ML estimates for possibly hypothetical materials (not first-principles results)

formula & space group & system & theory & remark & result \\
\hline
thallium(I) dichromate (Tl2Cr2O7) & P-1 & Tl diffusion via vacancies, ion charge: 1, path: the easiest & ML-r2SCAN on a learned potential's paths & - & migration barrier 0.5 eV \\
Pb6CdTeO10 & C2221 & - & ML-r2SCAN & - & mean electron effective mass 0.8 m_e \\
Im-3m Mo(110) on Fm-3m Rb2Se(110) & - & - & ML-r2SCAN+rVV10 & this method failed a lab check & work of separation 1.0 J/m² \\
C6H6NO6P & P21 & (010) surface plane & ML-r2SCAN+rVV10 & - & ionization energy 6.6 eV \\
Os(0001)/rutile-structured ZnF2(100) interface & - & - & ML-r2SCAN+rVV10 with HSE06 band edges & - & electron barrier 2.2 eV \\
PbSnO3/Ba0.5Pb0.5TiO3 interface on a (001) SrHf0.25Ti0.75O3 substrate & - & - & an ML model of a dielectric-dependent hybrid with spin–orbit coupling & this method failed a lab check & hole barrier from the first layer into the second -0.4 eV \\
Mn2P4O13 & C2221 & - & ML-r2SCAN+U & - & mean electron effective mass 5 m_e \\
Ta2Ge2SbTe & C2 & - & ML-r2SCAN+rVV10 & - & estimated band gap 0.0 eV \\
NdTe(100) on top of AlInN2(010) [wurtzite (10-10)] & - & - & ML-r2SCAN+rVV10 & this method failed a lab check & work of separation 1.7 J/m² \\
Na4HfS4 & P21/c & - & ML-r2SCAN+rVV10 & - & hole mass 4 m_e \\
CaSi2O5 & P-1 & P on Si's site, in the growth that favours it most & ML-r2SCAN with HSE06 band edges & further charges may be stable & formation energy with Fermi level in mid gap 1.0 eV \\
Mg3SrO4 & Cmmm & - & ML-r2SCAN & - & hole mass 1.5 m_e \\